Estimates, from a fitted model

Columns: ML-estimated band gap [eV]; ML-estimated volume per atom [Å³]; ML-estimated Debye temperature Θ_D [K]
F0.94I0.06Br 2.44, 23.3, 139
Gd5Dy3O12 5.15, 15.38, 375
NaSrCO3F 6.38, 14.34, 380
GeSe0.8O0.2 1.32, 23.0, 209
K6Ta0.35Nb3.65S25 1.96, 24.7, 220
Si(SnO2)2 2.95, 16.03, 315
Na6Zn4In10Se3S19 2.77, 24.2, 224
Cs2IrO3 0.69, 21.3, 180
La3AlCuTe7 1.19, 31.2, 196
Ba3.2Eu0.8LiNb3O12 2.99, 14.09, 403
Ca(ClO3)2 7.60, 14.90, 292
Ca2CuGe2S6O 2.65, 21.3, 299
Cs4Ge(ZrSe3)4 1.25, 31.3, 172
Sc2CdTe4 0.80, 30.6, 182
EuS0.95Se0.05 1.74, 26.7, 269
Gd2Ti2Se2S5 0.49, 21.6, 274
P9Pb7S20 2.18, 23.2, 193
Ba0.25Na0.66Li0.09Ti0.32Nb0.68O3 3.37, 12.51, 481
Mg1.82Bi0.18O 1.61, 13.63, 522
Cs3Ta2Ag3Se8 [C2/c] 2.14, 31.9, 122
BeHfS3 2.40, 18.78, 323
Pb0.4Ca0.27Co0.03Sr0.3MoO4 3.00, 14.23, 314
K2In2SiSe6 [Cc] 2.49, 29.7, 171
Cr0.67O0.15Se1.85 0.67, 21.0, 224
MnC2Se2N2 3.85, 20.2, 198
Mg0.5Mn1.5GeO4 3.71, 11.39, 524
Ag3I(FeO2)5 1.67, 12.82, 332
Cs2Zr0.95Sb0.05Br6 3.19, 35.8, 124
Ba0.97Se0.03S2 2.59, 29.0, 206
FeAg2SiSe4 1.71, 23.5, 194
AlS2InSe 2.72, 24.4, 239
CuSbSeO 1.00, 16.89, 267